## K₂CaCdSb₂ (Pmc2₁)
ML-r²SCAN and r²SCAN+rVV10 results
electronic polarizability: 32.7 Å³ per formula unit

## Be₂CdSeS₂ (Cmc2₁)
ML-r²SCAN and r²SCAN+rVV10 results
electronic polarizability: 15.5 Å³ per formula unit

## ZrTi2O6 (Pnma)
ML-DFT-HSE06 results
electronic polarizability: 13.3 Å³ per formula unit

## Mn(TeO₃)₂ (P2₁)
ML-r²SCAN and HSE06 results
electronic polarizability: 16.2 Å³ per formula unit